Estimates for ideal, clean interfaces

## monoclinic zirconium trisulfide (001)/orthorhombic bismuth tantalate (010) interface
ML-predicted r²SCAN+rVV10 results
work of separation (WoS): 0.2 J m-2

## CuAu-I-type platinum manganese (001)/tetragonal zirconium dihydride (101) interface
ML-predicted r²SCAN+rVV10 results
work of separation (WoS): 2.7 J m-2

## tetragonal germanium dioxide (110)/rhombohedral strontium cyanamide (01-12) interface
ML-predicted r²SCAN+rVV10 results
work of separation (WoS): 1.1 J m-2

## hexagonal sodium arsenide (0001)/palmierite-type barium orthovanadate (0001) interface
ML-predicted r²SCAN+rVV10 results
work of separation (WoS): 0.8 J m-2

## B1 sodium hydride (100)/B3 beryllium telluride (110) interface
ML-predicted r²SCAN+rVV10 results
work of separation (WoS): 0.2 J m-2

## monoclinic Ni3Sn4 (100)/cubic scandium arsenide (100) interface
ML-predicted r²SCAN+rVV10 results
work of separation (WoS): 2 J m-2

## Pm-3m SmRh(110) on Fm-3m Pt(111)
ML-predicted r²SCAN+rVV10 results
work of separation (WoS): 3.9 J m-2

## CsCl-type PrMg (110)/anti-ThCr2Si2-type Gd2BiO2 (101) interface
ML-predicted r²SCAN+rVV10 results
work of separation (WoS): 1.7 J m-2

## cubic ZrMo2 (111)/hexagonal molybdenum ditelluride (0001) interface
ML-predicted r²SCAN+rVV10 results
remark: this method failed a lab check: work of separation
work of separation (WoS): 1.6 J m-2

## sulvanite-type copper vanadium selenide (100)/cubic gallium phosphide (100) interface
ML-predicted r²SCAN+rVV10 results
work of separation (WoS): 1.1 J m-2

## tetragonal Ti5Se4 (110)/rhombohedral RbNdSe2 (10-11) interface
ML-predicted r²SCAN+rVV10 results
remark: this method failed a lab check: work of separation
work of separation (WoS): 0.5 J m-2

## CrSi2-type tantalum digermanide (10-11)/rhombohedral Ca2PI (0001) interface
ML-predicted r²SCAN+rVV10 results
remark: this method failed a lab check: work of separation
work of separation (WoS): 0.3 J m-2

## F-43m AlP(110) on P4mm PbTiO3(100)
ML-predicted r²SCAN+rVV10 results
work of separation (WoS): 1.1 J m-2

## cubic lithium bromide (110)/distorted antiperovskite Ca3AsN (100) interface
ML-predicted r²SCAN+rVV10 results
work of separation (WoS): 0.7 J m-2

## Cmcm YGe3(001) on P-6m2 NbN(10-10)
ML-predicted r²SCAN+rVV10 results
work of separation (WoS): 1.6 J m-2

## Fm-3m TbTe(100) on P6/mmm NdGa2(10-12)
ML-predicted r²SCAN+rVV10 results
work of separation (WoS): 1.5 J m-2